Lab notebook, p. 12: CdPb$_{3}$O$_{4}$, ML-estimated index of refraction = 2.57